Surrogate-model predictions

crystal	functional	remark	result
Ga(010) on B-ended MoB2(0001) (rhombohedral MoB2 structure)	ML-predicted r2SCAN+rVV10	this method has passed no lab check, and failed one on pairs that react	work of separation (WoS) 2.27 J/m^2
cubic TiIr3(110) on top of cubic YB12(110)	ML-predicted r2SCAN+rVV10	-	work of interfacial separation 4.85 J/m^2
CrB-type TaB(111) on top of tetragonal Tb2O2Te(101)	ML-predicted r2SCAN+rVV10	this method failed a lab check: work of separation	work of interfacial separation 1.64 J/m^2
cubic Ir(111) on top of A15 Nb3Te(100)	ML-predicted r2SCAN+rVV10	-	work of interfacial separation 4.78 J/m^2